Estimates for ideal, clean interfaces

crystal, functional, ideal work of separation (W_sep) [J m⁻²]
InBi (001) (P4/nmm)/LuMg (100) (Pm-3m), surrogate r2SCAN+rVV10, 2.06